Estimates, from a fitted model

# ML-estimated band gap [electronvolts]; ML-estimated Debye θ [kelvin]
Pb<sub>4</sub>FeSBr<sub>8</sub> | 2.0 130
Sr2MnSO6 | 4.6 400
Na<sub>2</sub>CuSbFe<sub>3</sub> | 0.65 250
HgVO<sub>3</sub> | 2.2 270
SrNiCl<sub>4</sub>O<sub>12</sub> | 4.7 300
ZnAsS<sub>3</sub> | 2.4 250
NiW<sub>0.01</sub>Te<sub>0.99</sub>O<sub>3</sub> | 3.2 410
Tm0.26VYb0.74O4 | 3.7 420